Estimates, from a fitted model

For each compound: ML-estimated static dielectric constant ε_s; ML-estimated Young's modulus [GPa]; ML-estimated formation enthalpy [eV/atom]; ML-estimated Debye temperature [kelvin]
BaCo2Te4: 18 49 -0.63 190
Sn2BeCa2O7: 15 160 -2.65 500
KTa0.5P0.001O3.499: 9 40 -1.69 260
NaMnVS4: 11 35 -1.02 250
Pr0.85Ba0.15FeO3: 27 200 -2.79 470
Fe6Y4Si7O29: 12 180 -2.86 590
NbGdSr2O6: 32 170 -3.37 430
SmSiTaO6: 24 190 -3.38 460
ZnAlNO: 9 210 -1.80 610
Nb2MgHfO8: 22 190 -3.20 480
monoclinic CeTeWO7 (P21/c, monoclinic): 18 100 -2.33 320
ZnMo2O6 (P42/mnm): 28 180 -1.97 510
Ti0.6Sn0.4PbO3: 702 130 -2.15 310
CsCN: 5.4 13 -0.33 120
InNbSr4O8: 21 150 -2.99 420
IrHfSr2O6: 18 150 -2.77 380
Y2O0.12S2.88: 15 90 -2.45 330
BaSr3.9Ca0.1Ta4O15: 34 170 -3.31 380
ErTbOTe2: 20 71 -2.39 210
BeAg2GeS4: 9 66 -0.53 290
KZrPO5: 12 120 -3.09 490
SrH2O2: 8 48 -2.01 340
Na3NO4: 7.1 47 -1.27 400
In2Pr2P2O11: 13 140 -2.90 430